Q: What does ML-r2SCAN+U give for La2OS2 (space group P3)?
A: The valence-band hole effective mass is 2.06 mₑ.

Q: What does an ML model of a learned potential give for amorphous S-Ge-Se (26 at.% Ge and 23 at.% Se, balance S)?
A: The volumetric mass density is 2.80 g/cc.

Q: What does ML-HSE06 give for BaB4O7 (space group Pnma)?
A: The clamped-ion dielectric permittivity ε(∞) is 3.05.

Task: estimate the ML-r²SCAN result for TiCoB3 (space group Cmcm).
Answer: bare plasma frequency ωpl 3.12 eV

Q: What does ML-r2SCAN and r2SCAN+rVV10 give for calcium bromide (CaBr2) (space group P42/nmc)?
A: The static dielectric constant ε0 is 8.0.

Task: estimate the ML-r2SCAN+rVV10 result for the (100) face of KTaO(SeO3)2 (space group Cmcm) (from the bulk band edges).
Answer: IP 5.83 eV

Task: estimate the ML-r2SCAN+rVV10 result for the AgMg(110)/YLF(112) interface (remark: this method failed a lab check).
Answer: work of separation 0.56 J m⁻²

Q: What does ML-r²SCAN give for a-HfO2 with a crystalline Mo3NbC4 metal gate, with 7 interfacial O atoms per nm² (remark: a learned potential made the glass)?
A: The rigid work of separation is 2.62 J m⁻².

Q: What does ML-r2SCAN+U give for Mg4SiGeO8 (space group Fdd2) (remark: without LO-TO splitting)?
A: The highest Γ-point phonon frequency is 939 cm^-1.

Task: estimate the ML-r²SCAN result for La4Nb3VO16 (space group P-4).
Answer: high-frequency dielectric constant ε∞ (r2SCAN) 4.42

Task: estimate the ML-r2SCAN+rVV10 with HSE06 band edges result for 1L-Sb2Te3 contacted by nickel monoaluminide (110) (remark: this method failed a lab check).
Answer: n-SBH -0.26 eV

Task: estimate the ML-r2SCAN with HSE06 band edges result for Ga on Pa's site in GaPaO4 (space group P21/c) (remark: further charges may be stable).
Answer: ε(0/1-) − Ev 1.06 eV

Task: estimate the ML-r2SCAN+rVV10 with HSE06 band edges result for Pbca PdS2(001) on I4/mmm OsAl2(001).
Answer: valence-band edge of PdS2 above that of OsAl2 0.27 eV

Task: estimate the ML-r²SCAN result for a dilute Se impurity in iridium (Ir) (space group Fm-3m).
Answer: solution energy referenced to the solute's elemental chemical potential 2.83 eV

Task: estimate the ML-r²SCAN result for B2ONAt (space group C2/m).
Answer: valence-band hole effective mass 0.78 mₑ

Task: estimate the ML-r2SCAN0 result for Ra24Nd2Ti5AuO39 (space group P4) (remark: 4f levels left out).
Answer: predicted bandgap energy 2.70 eV

Task: estimate the ML-r2SCAN+rVV10 result for 1L-TiS3 contacted by copper(110).
Answer: unrelaxed W_sep 1.51 J m⁻²

Task: estimate the ML model of the study of adsorption in HSE06+D4 (starting from r2SCAN's structures) result for the (001) face of Mg2NiCu (space group P4/mmm).
Answer: H adsorption energy (HSE06+D4) -0.47 eV

Task: estimate the ML-r²SCAN result for ordered Sc2Mg0.5Zn0.5Ga (space group R-3m).
Answer: enthalpy of formation -0.46 eV per atom

Task: estimate the ML-r²SCAN result for a-ZrO2 with an AuCr metal gate (remark: a learned potential made the glass).
Answer: rigid work of separation 1.61 J m⁻²

Q: What does ML-r²SCAN give for Ta2NbBi5O15 (space group P1) (at 300 K)?
A: The isotope-pure lattice thermal conductivity (LTC) is 1.33 W/m·K.

Q: What does ML-r²SCAN give for the (211) face of DyY2Zr4BiC5 (space group I4/m)?
A: The F adsorption energy (r2SCAN) is -3.23 eV.

Task: estimate the ML-r2SCAN+rVV10 result for amorphous C96B4 at 3.262 g/cm³ (remark: a learned potential made the glass).
Answer: energy of formation ΔEf 0.57 eV per atom

Task: estimate the ML-HSE06 + spin-orbit coupling result for the Zn0.8125Cd0.1875S0.75Se0.25/InGaAs (In content 25%) heterojunction (substrate: InP(001)) (remark: this method failed a lab check).
Answer: valence-band edge of Zn0.8125Cd0.1875S0.75Se0.25 above that of In0.25Ga0.75As -1.07 eV

Q: What does ML-r²SCAN give for the Ga_Pt + Pt_Ga antisite pair in ordered Pt3In0.75Ga0.25 (space group P4/mmm) (charge: 0)?
A: The close anti-site pair energy is 0.65 eV.

Task: estimate the ML-r²SCAN result for the (212) surface of MoRe3 (space group P42/mmc).
Answer: WF 4.59 eV

Task: estimate the ML-r2SCAN with HSE06's shift result for amorphous lanthanum niobium titanium oxide (La0.39Nb0.37Ti0.24O1.99) (remark: a learned potential made the glass; this method failed a lab check).
Answer: predicted Eg (Tauc) 4.47 eV

Q: What does ML-HSE06 + spin-orbit coupling give for the In0.25Ga0.75As0.6875P0.3125/GeSn (Sn content 3.125%) heterojunction (substrate: GaAs(001)) (remark: this method failed a lab check)?
A: The conduction-band edge of Ge0.96875Sn0.03125 above that of In0.25Ga0.75As0.6875P0.3125 is 0.00 eV.

Q: What does ML-r²SCAN give for SrSi(BO3)2 (space group R-3)?
A: The valence-band hole effective mass is 3.5 mₑ.

Q: What does ML-r2SCAN+rVV10 with HSE06 band edges give for Fdd2 PtF4(100) on P4/nmm BiOF(001)?
A: The valence-band edge of PtF4 above that of BiOF is -1.12 eV.

Q: What does ML-r2SCAN+rVV10 with HSE06 band edges give for tetragonal praseodymium oxybromide (001) contacted by cubic lanthanum dihydride (111) (remark: this method failed a lab check; 4f levels left out)?
A: The n-SBH is 0.50 eV.

Task: estimate the ML-HSE06 + spin-orbit coupling result for the InGaP (In content 68.75%)/In0.1875Al0.8125As0.8125Sb0.1875 heterojunction (substrate: InP(001)) (remark: this method failed a lab check).
Answer: valence-band edge of In0.6875Ga0.3125P above that of In0.1875Al0.8125As0.8125Sb0.1875 -0.16 eV